Machine-learning estimates for known or invented materials.

ML-r2SCAN predicts that crystalline Nb3Ca/a-HfO2, with 4.5 O/nm² at the interface (remark: a learned potential made the glass; this method failed a lab check) has a WF_eff of 3.44 eV.